Estimates only: a machine-learned model predicted what each named method would give, and no value below is a calculation or measurement. Some random noise has been added.

Evaluating the relaxed separation work (lower of the values for leaving the impurity on the film or on the substrate) for Rh (001)/tetragonal zirconia-structured HfO2 (001) with boron at 0.56 monolayer coverage between film and substrate (remark: not checked against measurements) with ML-predicted DFT (r2SCAN) gives 1.13 J/m².
System: Os (0001) on CaF2 (111) with hydrogen at a dose of 3.4e14 cm^-2 trapped beneath the film (remark: not checked against measurements); functional: ML-predicted DFT (r2SCAN); relaxed interfacial work of separation: about 0.3 J/m².
For the interface between Sn (100) and NbN (001) containing boron at a coverage of 0.20 ML (remark: this method has passed no lab check, and failed one on pairs that react), the ML-predicted r2SCAN+rVV10 work of separation (relaxed separated slabs minus the joined interface, per unit area, with the impurity on its preferred side) is 1.4 J/m².
Within the ML-predicted DFT (r2SCAN) approximation, the relaxed adhesion energy (work per area to split the interface, minimized over which surface keeps the impurity) for the NiAl (110)/SrO-terminated SrTiO3 (001) boundary decorated with boron at a dose of 2.2e14 cm^-2 (remark: not checked against measurements) takes the value 1.42 J/m².
For the work of separation (relaxed, with the impurity staying on whichever surface gives the lower energy) for the W (110)/Ti2N (111) interface after the addition of an amount of manganese equivalent to 1/2 ML (remark: not checked against measurements), the ML-predicted DFT (r2SCAN) value is 3.8 J/m².
Going by ML-predicted DFT (r2SCAN), the work of separation for CoAl (110) on WSi-terminated W5Si3 (110) with 6.7 chromium atoms per square nanometre where the two meet (remark: not checked against measurements) should be 3.33 J/m².
ML-predicted DFT (r2SCAN) puts the relaxed interfacial work of separation for the Cu (001)/Mo2N (001) interface with 8.9 atoms/nm² of magnesium (remark: not checked against measurements) at 2.1 J/m².
The short answer is that the ML-predicted r2SCAN+rVV10 interfacial work of separation (both surfaces relaxed, impurity retained by the one that binds it more strongly) for Pt (111) in contact with rutile-structured TiO2 (110) across an interface containing 2.6e14 atoms/cm² of magnesium (remark: this method failed a lab check: a work of adhesion's change between two substrates) is 1.8 J/m².
In the ML-predicted DFT (r2SCAN) description of an overlayer of Mo (110) on TaN-terminated Ta2N (10-11) with chlorine at a dose of 6.3e14 cm^-2 at the buried interface (remark: not checked against measurements), the relaxed work of separation (cost per unit area of detaching the film, with the impurity on the more favourable face) is 0.42 J/m².
The ML-predicted DFT (r2SCAN) number for the impurity-modified work of separation of a film of In (101) on Ta2C (0001) with 0.88 ML of manganese at the interface (remark: not checked against measurements) is 3.0 J/m².
The table lists the ML-predicted DFT (r2SCAN) relaxed work of separation (cost per unit area of detaching the film, with the impurity on the more favourable face) for the interface between In (101) and Nb-terminated Nb2AlC (0001) containing chromium at a coverage of 1.25 ML (remark: not checked against measurements) as about 2.7 J/m².
For the Ta (110)/tetragonal zirconia-structured HfO2 (101) stack with hydrogen at a dose of 1.3e15 cm^-2 between the layers (remark: not checked against measurements), the ML-predicted DFT (r2SCAN) work of adhesion (energy per area to part the interface into relaxed surfaces, leaving the impurity where the energy is lower) is about 0.5 J/m².
According to ML-predicted DFT (r2SCAN), the relaxed adhesion energy (work per area to split the interface, minimized over which surface keeps the impurity) for CaF2 (111) coated with Ir (001), with nitrogen at 1/2 monolayer coverage at the boundary (remark: not checked against measurements) equals about 0.06 J/m².
